# A fitted model's guesses for materials that may not exist (not first-principles results)

With ML-r²SCAN, we obtain for ordered LaSbTe₂.₄Se₁.₆ (C2/c) a predicted Eg of 0.90 eV.